# Predictions of a model fitted to DFT for materials that may not exist

Calculations on amorphous Zr42Si31Al27 oxide with ML-r2SCAN with HSE06's shift (remark: a learned potential made the glass; this method failed a lab check) yield a RI at 633 nm of 1.838.
With ML-r2SCAN with HSE06's shift, we obtain for amorphous Ta78Hf10Zr7Ti5 oxide (remark: a learned potential made the glass; this method failed a lab check) a RI at 633 nm of 2.120.
Calculations on melt-quenched amorphous Si0.68Y0.19Ca0.13O1.358N0.278 with ML-r2SCAN with HSE06's shift (remark: a learned potential made the glass; this method failed a lab check) yield a RI at 633 nm of 1.719.
Calculations on melt-quenched amorphous 45.2SnO2–19.2Al2O3–17.8In2O3–17.8WO3 (mol%) with ML-r2SCAN with HSE06's shift (remark: a learned potential made the glass; this method failed a lab check) yield a RI at 633 nm of 1.974.
With ML-r2SCAN with HSE06's shift, we obtain for melt-quenched amorphous 67.7SiO2–26.5GeO2–5.8Al2O3 (mol%) (remark: a learned potential made the glass; this method failed a lab check) a RI at 633 nm of 1.513.
Calculations on melt-quenched amorphous Hf0.69Y0.31O1.165N0.453 with ML-r2SCAN with HSE06's shift (remark: a learned potential made the glass; this method failed a lab check) yield a RI at 633 nm of 2.257.
With ML-r2SCAN with HSE06's shift, we obtain for amorphous Bi86P7Ba7 oxide (remark: a learned potential made the glass; this method failed a lab check) a RI at 633 nm of 2.270.
Calculations on melt-quenched amorphous 61.3B2O3–38.7TiO2 (mol%) with ML-r2SCAN with HSE06's shift (remark: a learned potential made the glass; this method failed a lab check) yield a RI at 633 nm of 1.713.